A fitted model's guesses for possibly hypothetical materials.

Q: What does ML-r2SCAN give for disodium molybdate in #62 (remark: without LO-TO splitting)?
A: The highest-frequency Γ mode without LO–TO splitting is 946 cm⁻¹.

Task: estimate the ML-r2SCANh result for Tl2CuSiTe4 in #82 (remark: without LO-TO splitting).
Answer: highest-frequency Γ mode without LO–TO splitting 356 cm⁻¹

Task: estimate the ML-PBEsol+U result for Ca2MgCuO4 in #4 (remark: without LO-TO splitting).
Answer: highest-frequency Γ mode without LO–TO splitting 597 cm⁻¹

Task: estimate the ML-r2SCAN result for BaW(SO4)2 in #148 (remark: without LO-TO splitting).
Answer: highest-frequency Γ mode without LO–TO splitting 1158 cm⁻¹

Task: estimate the ML-HSE06 result for Fr3K(TeO3)2 in P-3m1 (remark: without LO-TO splitting).
Answer: highest-frequency Γ mode without LO–TO splitting 798 cm⁻¹

Q: What does ML-r2SCAN+rVV10 give for Mg3CdSe4 in #215 (remark: without LO-TO splitting)?
A: The highest-frequency Γ mode without LO–TO splitting is 300 cm⁻¹.

Task: estimate the ML-r2SCAN+U result for LuCrO4 in Cmcm (remark: without LO-TO splitting).
Answer: highest-frequency Γ mode without LO–TO splitting 932 cm⁻¹

Task: estimate the ML-r2SCAN+rVV10 result for Ba2SnO2S2 in #11 (remark: without LO-TO splitting).
Answer: highest-frequency Γ mode without LO–TO splitting 612 cm⁻¹